1. Im$\bar{3}$m Na(110)/P4/mmm CoPt(101): ML-r²SCAN+rVV10 (remark: this method failed a lab check) work of separation W$_{sep}$ 1.6 J/m²
2. F-43m SiC(110) on R-3m YOF(0001), fit 2: ML-r²SCAN+rVV10 (remark: this method failed a lab check) work of separation W$_{sep}$ 0.9 J/m²
3. Im$\bar{3}$m V(100)/P4$_2$/ncm AuBr(001), lattice match 2: ML-r²SCAN+rVV10 (remark: this method failed a lab check) work of separation W$_{sep}$ 2.6 J/m²
4. P42/m La2Pd2O5(110) on Pm-3m Ca3BiN(100), fit 2: ML-r²SCAN+rVV10 (remark: this method failed a lab check) work of separation W$_{sep}$ 1.8 J/m²
5. R3m KBrO3(11-20) on F-43m TiNiSn(100): ML-r²SCAN+rVV10 (remark: this method failed a lab check) work of separation W$_{sep}$ 2.5 J/m²
6. P6$_3$/mcm Ti$_5$Si$_3$(10$\bar{1}$0)/P6$_3$mc ZnO(11$\bar{2}$0): ML-r²SCAN+rVV10 (remark: this method failed a lab check) work of separation W$_{sep}$ 3.3 J/m²
7. Cmce BaB$_2$Se$_6$(001)/Ima2 Sr$_2$In$_2$O$_5$(100): ML-r²SCAN+rVV10 (remark: this method failed a lab check) work of separation W$_{sep}$ 1.0 J/m²
8. P$\bar{6}$m2 MoC(10$\bar{1}$0)/I4$_1$/amd WB(112): ML-r²SCAN+rVV10 (remark: this method failed a lab check) work of separation W$_{sep}$ 4.7 J/m²
9. Pm-3m LaPd3(100) on Fm-3m Pd(111), fit 3: ML-r²SCAN+rVV10 (remark: this method failed a lab check) work of separation W$_{sep}$ 3.7 J/m²
10. P-6m2 MoC(10-10) on P21/m MoTe2(001): ML-r²SCAN+rVV10 (remark: this method failed a lab check) work of separation W$_{sep}$ 0.7 J/m²
11. Pmmn Ag3Sn(001) on Pnma Sr2Sn(100): ML-r²SCAN+rVV10 (remark: this method failed a lab check) work of separation W$_{sep}$ 1.2 J/m²
12. Fm$\bar{3}$m NdTe(100)/Pna2$_1$ LiB$_3$O$_5$(210): ML-r²SCAN+rVV10 (remark: this method failed a lab check) work of separation W$_{sep}$ 0.5 J/m²
13. F$\bar{4}$3m LiAlSi(110)/F$\bar{4}$3m AlSb(110): ML-r²SCAN+rVV10 (remark: this method failed a lab check) work of separation W$_{sep}$ 1.6 J/m²
14. P63/mmc Tb(10-11) on Pbcn W2C(101): ML-r²SCAN+rVV10 (remark: this method failed a lab check) work of separation W$_{sep}$ 4.0 J/m²
15. F$\bar{4}$3m CuCl(110)/P$\bar{3}$1m Ta$_2$N(10$\bar{1}$0): ML-r²SCAN+rVV10 (remark: this method failed a lab check) work of separation W$_{sep}$ 2.2 J/m²
16. P$\bar{6}$m2 MoP(10$\bar{1}$0)/P4$_2$/nmc HgI$_2$(001): ML-r²SCAN+rVV10 (remark: this method failed a lab check) work of separation W$_{sep}$ 0.3 J/m²
17. P6$_3$/mcm Y$_5$Si$_3$(0001)/Fm$\bar{3}$m Al(100): ML-r²SCAN+rVV10 (remark: this method failed a lab check) work of separation W$_{sep}$ 2.1 J/m²
18. Fm-3m KF(100) on Fm-3m KBr(100): ML-r²SCAN+rVV10 (remark: this method failed a lab check) work of separation W$_{sep}$ 0.2 J/m²
19. Fm$\bar{3}$m CaF$_2$(110)/P$\bar{3}$m1 La$_2$O$_2$S(0001), lattice match 2: ML-r²SCAN+rVV10 (remark: this method failed a lab check) work of separation W$_{sep}$ 0.9 J/m²
20. P6/mmm AlB2(0001) on R-3m KDyS2(10-14): ML-r²SCAN+rVV10 (remark: this method failed a lab check) work of separation W$_{sep}$ 0.8 J/m²
21. I$\bar{4}$2d SiO$_2$(110)/Fm$\bar{3}$m LaMg$_3$(110): ML-r²SCAN+rVV10 (remark: this method failed a lab check) work of separation W$_{sep}$ 2.3 J/m²
22. P4$_2$/mnm IrO$_2$(110)/R$\bar{3}$m YOF(0001): ML-r²SCAN+rVV10 (remark: this method failed a lab check) work of separation W$_{sep}$ 1.0 J/m²
23. F$\bar{4}$3m BP(110)/P2/c GdTaO$_4$(010): ML-r²SCAN+rVV10 (remark: this method failed a lab check) work of separation W$_{sep}$ 0.8 J/m²
24. P$\bar{4}$m2 AlInP$_2$(100) [zincblende (110)]/I4/mcm Ir$_3$Si(110): ML-r²SCAN+rVV10 (remark: this method failed a lab check) work of separation W$_{sep}$ 3.7 J/m²